# Learned estimates of DFT results

* CdSb2O6 (space group Pbcn, no. 60), neutral V_O, O-rich conditions: ML-DFT (r2SCAN) unrelaxed defect formation energy 4.02 eV